ML-r²SCAN gives a-Al0.58Pb0.15Ge0.14Zr0.13O1.56 (remark: a learned potential made the glass) a static relative permittivity εr of 11.8.

ML-r²SCAN predicts that a-Se0.4Sb0.37As0.23 (remark: a learned potential made the glass) has a static relative permittivity εr of 26.2.